Rough figures, taken from calculations and perturbed at random

- monoclinic hafnium(IV) oxide, pair made of a H interstitial and Zr incorporated on the Hf sublattice: approximate HSE06 complex binding energy for (Zr_{Hf}–H_{i})^+1 from Zr_{Hf}^0 + H_{i}^+1 (> 0 is attractive) -0.42 eV